Estimated by a model fitted to DFT

crystal, functional, remark, interfacial work of separation [J/m^2]
P-6m2 WN(10-10) on I4/mmm Pr2O2Te(101), surrogate r²SCAN+rVV10, this method failed a lab check: work of separation, 0.9
Nb(110) on a sinoite-structured Si₂N₂O(110) substrate, surrogate r²SCAN+rVV10, this method failed its lab check, 2.6
β-MoTe₂(001) with a hexagonal Ti₂InN(10-10) overlayer, surrogate r²SCAN+rVV10, -, 0.8
hexagonal Ti₂AlC(0001) with a hexagonal Pr(0001) overlayer, surrogate r²SCAN+rVV10, -, 2.7